Estimates for ideal, clean interfaces

Crystal, Functional, Remark, Ideal work of separation [J/m^2]
cubic LiZn(110)/orthorhombic zinc orthostannate (010) [spinel (110)] stack, ML-predicted r2SCAN+rVV10, this method failed a lab check: work of separation, 3
cubic beryllium sulfide (110)/orthorhombic GeAsSe(001) stack, ML-predicted r2SCAN+rVV10, -, 0.2
delafossite PtCoO2(0001)/fcc gold(110) stack, ML-predicted r2SCAN+rVV10, -, 3.6
rhombohedral nickel subsulfide (10-11)/trigonal tantalum hemicarbide (0001) stack, ML-predicted r2SCAN+rVV10, -, 3.7
Na(110) on CaTiO3(001) (orthorhombic perovskite structure), ML-predicted r2SCAN+rVV10, this method failed a lab check: a work of adhesion's change between two substrates, 0.7
hexagonal scandium oxysulfide (0001)/orthorhombic barium zinc oxysulfide (110) stack, ML-predicted r2SCAN+rVV10, -, 1.1
tetragonal iron palladium (101)/cubic antiperovskite Ca3PN(110) stack, ML-predicted r2SCAN+rVV10, this method failed a lab check: work of separation, 1.3
Pnma NiGe(001) on R-3m BaGeF6(11-20), ML-predicted r2SCAN+rVV10, this method failed a lab check: work of separation, 0.3